These calculated values have been blurred a little, so none is exact

## α-Al2O3 in R-3c, interstitial H next to interstitial H
approximate HSE results
binding energy ((H_i-H_i)^{2+} from H_i^{1+} + H_i^{1+}, energy released on pairing): 0.23 eV

## monoclinic HfO2, complex formed by Nb substituting for Hf and Sr substituting for Hf
approximate HSE results
binding energy ((Nb_Hf-Sr_Hf)^{3-} from Nb_Hf^{1-} + Sr_Hf^{2-}, energy released on pairing): -0.66 eV

## hexagonal La2O3 in P-3m1, trigonal, complex formed by N substituting for O and Sr substituting for La
approximate HSE results
remark: N_O–Sr_La(+6) may not be converged; the host may rearrange around N_O(+7); N_O(+7) may not be converged; the host may rearrange around Sr_La(+1)
binding energy (Fermi level at the host's own trapped hole's level, energy released on pairing): 0.95 eV

## zinc-blende AsGa, complex formed by C substituting for As and Te substituting for As
approximate HSE results
binding energy (neutral defects, energy released on pairing): 1.75 eV

## 2H-MoS2 in P63/mmc, hexagonal, complex formed by O substituting for S and Ti substituting for Mo
approximate HSE results
binding energy (neutral defects, energy released on pairing): 0.65 eV

## zircon-type HfO4Si, complex formed by Si on the Hf site and Si on the Hf site
approximate HSE results
remark: Si_Hf–Si_Hf(+4) may not be converged; the host may rearrange around Si_Hf(+2)
binding energy ((Si_Hf-Si_Hf)^{4+} from Si_Hf^{2+} + Si_Hf^{2+}, energy released on pairing): 1.13 eV

## diamond cubic Si, complex formed by C at a substitutional site and Sn at a substitutional site
approximate HSE results
binding energy (neutral defects, energy released on pairing): 0.02 eV

## α-quartz O2Si in P3221, trigonal, complex formed by Ga substituting for Si and Ge substituting for Si
approximate HSE results
binding energy ((Ga_Si-Ge_Si)^{0} from Ga_Si^{0} + Ge_Si^{0}, energy released on pairing): 0.12 eV

## wurtzite AlN, complex formed by Si substituting for Al and Y substituting for Al
approximate HSE results
binding energy (Fermi energy at the valence band edge, energy released on pairing): 0.19 eV

## zinc-blende SZn in F-43m, cubic, complex formed by Na substituting for Zn and the H interstitial
approximate HSE results
binding energy ((Na_Zn-H_i)^{2-} from Na_Zn^{1-} + H_i^{1-}, energy released on pairing): -0.61 eV

## zinc-blende ZnSe in F-43m, Li on Zn's site next to N on Se's site
approximate HSE results
binding energy ((Li_Zn-N_Se)^{2-} from Li_Zn^{1-} + N_Se^{1-}, energy released on pairing): -0.33 eV

## baddeleyite (O2Zr), complex formed by Al substituting for Zr and the F interstitial
approximate HSE results
remark: Al_Zr–F_i can rearrange into a lower defect; F_i can rearrange into a lower defect
binding energy (Fermi energy at the conduction band edge, energy released on pairing): -0.01 eV

## beta-Ga2O3 in C2/m, S on O's site next to S on O's site
approximate HSE results
binding energy (neutral defects, energy released on pairing): 0.07 eV

## zinc-blende InP, complex formed by Cd substituting for In and O substituting for P
approximate HSE results
binding energy ((Cd_In-O_P)^{0} from Cd_In^{1-} + O_P^{1+}, energy released on pairing): 0.77 eV

## 4H-CSi in P63mc, hexagonal, complex formed by C on the Si site and vanadium substituting for Si
approximate HSE results
binding energy ((C_Si-vanadium_Si)^{1-} from C_Si^{0} + vanadium_Si^{1-}, energy released on pairing): 0.39 eV

## MgO in Fm-3m, Ti on Mg's site next to a vacancy of Mg
approximate HSE results
binding energy (Fermi energy at mid-gap, energy released on pairing): 1.97 eV